Estimated by a model fitted to DFT

At the surrogate r²SCAN+rVV10 level, cubic Th3P4(110) with an orthorhombic V2C(110) overlayer (remark: this method failed a lab check: work of separation) shows an ideal work of separation (W_sep) of 3.35 J/m2. At the surrogate r²SCAN+rVV10 level, cubic Ir2P(100) with an orthorhombic Pd3Te2(110) overlayer shows an ideal work of separation (W_sep) of 2.81 J/m2. According to surrogate r²SCAN+rVV10, cubic TaC(100) with a cubic TmMg(110) overlayer has an ideal work of separation (W_sep) of 2.73 J/m2. According to surrogate r²SCAN+rVV10, I4/m Hf5Te4(110) on Cmmm BiTi8O7(010) has an ideal work of separation (W_sep) of 0.99 J/m2. According to surrogate r²SCAN+rVV10, hexagonal Tc(10-10) with a rhombohedral Y2C(0001) overlayer has an ideal work of separation (W_sep) of 3.36 J/m2. According to surrogate r²SCAN+rVV10, a film of Ni(111) on rock salt-structured CaO(001) (remark: this method failed a lab check: a work of adhesion's change between two substrates) has a separation work of 1.07 J/m2. At the surrogate r²SCAN+rVV10 level, I41/amd TbPO4(110) on P4/nmm BaHfN2(001) shows an ideal work of separation (W_sep) of 0.7 J/m2. According to surrogate r²SCAN+rVV10, tetragonal KAlF4(001) with a hexagonal YB2(10-11) overlayer (remark: this method failed a lab check: work of separation) has an ideal work of separation (W_sep) of 0.34 J/m2. At the surrogate r²SCAN+rVV10 level, Ibam V6Si5(011) on Fd-3m LaRh2(110) shows an ideal work of separation (W_sep) of 3.73 J/m2. At the surrogate r²SCAN+rVV10 level, cubic LuMg(110) with a trigonal SiTe2(0001) overlayer shows an ideal work of separation (W_sep) of 2.09 J/m2. According to surrogate r²SCAN+rVV10, a film of Rh(001) on Nb-terminated 211 MAX-structured Nb2AlC(0001) (remark: this method has passed no lab check, and failed one on pairs that react) has a separation work of 6.5 J/m2. According to surrogate r²SCAN+rVV10, cubic RuAl(110) with a cubic La(111) overlayer has an ideal work of separation (W_sep) of 3.41 J/m2. At the surrogate r²SCAN+rVV10 level, cubic ZrW2(111) with a cubic TbHg(110) overlayer shows an ideal work of separation (W_sep) of 3.43 J/m2. At the surrogate r²SCAN+rVV10 level, a film of Pd(111) on Zr-terminated orthorhombic perovskite-structured CaZrO3(010) (remark: this method failed a lab check: a work of adhesion's change between two substrates) shows a separation work of 1.49 J/m2. At the surrogate r²SCAN+rVV10 level, tetragonal NiF2(100) with a hexagonal MoP(10-10) overlayer (remark: this method failed a lab check: work of separation) shows an ideal work of separation (W_sep) of 0.62 J/m2. According to surrogate r²SCAN+rVV10, hexagonal LiNbO2(0001) with a trigonal Er2O2Se(0001) overlayer has an ideal work of separation (W_sep) of 0.89 J/m2.